Machine-learning estimates, not calculations

[surrogate HSE06 hybrid DFT] 4H-SiC (P63mc, no. 186), complex of a Se atom occupying a C lattice site and a P atom occupying a Si lattice site (remark: shallow levels aren't counted): (1-/0) charge transition level above the VBM = 3.13 eV
[estimated HSE06 hybrid DFT] monoclinic HfO2 (P21/c, no. 14), complex of a W atom occupying a Hf lattice site and a Ti atom occupying a Hf lattice site (remark: shallow levels aren't counted): (1-/0) charge transition level above the VBM = 3.81 eV